Throughout this document, values are a machine-learned model's estimates of what the named functional would produce, not calculations or measurements. Some random noise has been added.

The ML-estimated HSE06 hybrid DFT result for the binding energy (positive if they attract) (between neutral defects) of La on Si's site next to interstitial B in 4H-SiC (P63mc) is 2.6 eV.
The ML-estimated r2SCAN meta-GGA data give the interfacial segregation energy for sulfur occupying one Si site at the interface that Si(110) forms with SrGe (remark: an idealized interface) as about -3.3 eV.
The complex binding energy (> 0 is attractive) for neutral pair from neutral constituents for the (Mn_i–Re_Si) defect complex in 4H-silicon carbide (P63mc), according to ML-estimated HSE06 hybrid DFT, is 3.2 eV.
Going by ML-estimated HSE06 hybrid DFT, the binding energy Eb (neutral pair from neutral constituents, positive = bound) for C on N's site next to Te on N's site in beta-Si3N4 (P63/m) should be 4.57 eV.
